Y2Ni3AuP4 (P-4m2) by ML-DFT-r2SCAN → elastic constant C13 115 GPa
Au2AgGa (P21/c) by ML-DFT-r2SCAN → elastic constant C13 93 GPa
Zr4MoC4 (I4/m) by ML-DFT-r2SCAN → elastic constant C13 111 GPa
SrLa3ZrAg3 (Pmm2) by ML-DFT-r2SCAN → elastic constant C13 33 GPa